Surrogate-model predictions

We ran ML-predicted r2SCAN+rVV10 on P-3m1 SnSe2(0001) on Pm-3m KHgF3(100) and found that its work of separation per unit area is 0.4 J m-2.
We ran ML-predicted r2SCAN+rVV10 on CoSn2 (101) [I4/mcm]/FeP2 (010) [Pnnm] (remark: this method failed a lab check: work of separation) and found that its work of separation per unit area is 2 J m-2.
When ZrSe3 (001) [P21/m]/MoO3 (100) [Pnma] is calculated with ML-predicted r2SCAN+rVV10, the work of separation per unit area is 0.2 J m-2.
When Fm-3m ThP(100) on Fm-3m LaMg3(110) is calculated with ML-predicted r2SCAN+rVV10, the work of separation per unit area is 1.5 J m-2.
When the Ir (001)/Sr-terminated SrSnO3 (010) (orthorhombic perovskite type) interface is calculated with ML-predicted r2SCAN+rVV10 (remark: this method failed a lab check: a work of adhesion's change between two substrates), the interface separation energy is 1.2 J m-2.
We ran ML-predicted r2SCAN+rVV10 on Cu2CdGeTe4 (001) [I-42m]/HfPdSn (100) [F-43m] and found that its work of separation per unit area is 1.9 J m-2.
When the CoAl (110)/Mo2N (001) (anti-anatase type) interface is calculated with ML-predicted r2SCAN+rVV10 (remark: this method has passed no lab check, and failed one on pairs that react), the interface separation energy is 3.5 J m-2.
We ran ML-predicted r2SCAN+rVV10 on HgCdO2 (11-1) [C2/m]/LaP (100) [Fm-3m] and found that its work of separation per unit area is 1.3 J m-2.
When CrB4 (100) [Pnnm]/TaVO5 (100) [Pnma] is calculated with ML-predicted r2SCAN+rVV10 (remark: this method failed a lab check: work of separation), the work of separation per unit area is 2.1 J m-2.
We ran ML-predicted r2SCAN+rVV10 on W2C (010) [Pbcn]/Ti2AlN (0001) [P63/mmc] and found that its work of separation per unit area is 5.4 J m-2.
We ran ML-predicted r2SCAN+rVV10 on TiAl3 (101) [I4/mmm]/WSi2 (110) [I4/mmm] and found that its work of separation per unit area is 3.7 J m-2.
When RuAl (110) [Pm-3m]/Y2C (10-14) [R-3m] is calculated with ML-predicted r2SCAN+rVV10, the work of separation per unit area is 2.8 J m-2.
We ran ML-predicted r2SCAN+rVV10 on ThIr5 (11-21) [P6/mmm]/CsS (010) [Immm] (remark: this method failed a lab check: work of separation) and found that its work of separation per unit area is 1.3 J m-2.
When Fm-3m Au(100) on P21/m ZrTe3(001) is calculated with ML-predicted r2SCAN+rVV10, the work of separation per unit area is 1.2 J m-2.
We ran ML-predicted r2SCAN+rVV10 on the Co (0001)/Mo2N (001) (anti-anatase type) interface (remark: this method has passed no lab check, and failed one on pairs that react) and found that its interface separation energy is 3.7 J m-2.
We ran ML-predicted r2SCAN+rVV10 on TaB2 (10-12) [P6/mmm]/InAs (110) [F-43m] (remark: this method failed a lab check: work of separation) and found that its work of separation per unit area is 1.9 J m-2.